Estimates, from a fitted model

# ML-estimated high-frequency dielectric constant; ML-estimated atomic volume [Å³]; ML-estimated formation enthalpy [eV/atom]; ML-estimated fundamental gap [eV]
ZrBr0.7NCl0.3: 5.3 19.00 -1.96 2.65
Pb1.83Mg0.46Nb1.54O6.39: 5.7 13.69 -2.33 3.55
KB3: 6.6 13.91 -0.11 2.09
Al0.1Ga0.9N: 4.97 11.42 -0.81 3.55
La5Sb3As2O18: 3.78 14.40 -2.72 4.22
magnesium hafnate (MgHfO3): 3.74 11.13 -3.55 6.42
SbP: 23.7 23.9 -0.04 0.82
Ni3Rb2Te4: 8.1 28.9 -0.54 0.61
Zr2Ba2HI2N3: 5.6 22.2 -1.59 2.57
Fe12Mg2Sr2O22: 4.83 11.62 -2.04 1.98
Mg0.37Pb1.83Nb1.63O6.39: 5.7 13.84 -2.32 3.55
InAlSb2: 11.8 31.2 -0.21 1.09
Na2Cr2NiSe8: 9.0 22.4 -0.65 0.80
scandium bromide (ScBr3) (No. 62): 3.79 30.5 -1.99 3.96
F4GaTl: 2.68 14.76 -2.57 5.31
RbGe2N3 (No. 36): 4.44 14.15 -0.37 3.24
BiK3Cl6: 2.96 30.5 -1.73 3.42
Zn0.2Cr2S4Cu0.8: 9.7 17.32 -0.81 1.05
Mn2Er2S7: 7.7 20.3 -1.46 1.51
La0.92Ni0.08Cl3: 3.37 26.2 -2.64 4.79
scandium(III) selenide (Sc2Se3) (No. 199): 8.0 23.9 -1.90 1.52
FeRbBr3: 3.31 29.7 -1.34 2.84
PrAlS3: 6.9 20.7 -1.89 2.73
Na2CoSO5: 2.53 12.24 -1.83 3.78
BaCl1.9Br0.1: 2.97 30.2 -2.97 7.61
TlAs2HO6: 3.31 14.07 -1.28 3.97
Ba0.96Sr0.04Al2B2O7: 2.35 14.55 -3.15 6.12
Ga4Cu3Se9: 7.7 22.4 -0.59 1.42
Cs2AlH5: 2.95 20.5 -0.33 4.29
MnScPO: 9.1 14.26 -2.09 0.78
HS: 3.38 16.27 -0.12 3.57
Al6Sr5O14 (No. 14): 2.76 14.43 -3.41 6.01